Compound & Space group & Theory & Result \\
\hline
Sm2RhCu3Ge4 & P-4m2 & ML-DFT-r2SCAN & volume 17.2 Å³/atom \\
Bi3Yb3As2 & R32 & ML-DFT-r2SCAN & interband ε2 (5 eV) 8.05 \\
InGaIrO6 & P-31c & ML-DFT-r2SCAN & mean phonon frequency 376 cm-1 \\
Mg15Ti6Ag8Pd3 & P3m1 & ML-DFT-r2SCAN & highest plasma frequency 2.83 eV \\